Surrogate-model predictions

ML-HSE06 run on monoclinic HfO2, nearest-neighbour pair of C on the Hf sublattice and an extra F atom between lattice sites (remark: shallow levels aren't counted) finished: transition level above valence band (+2/+1) = 0.37 eV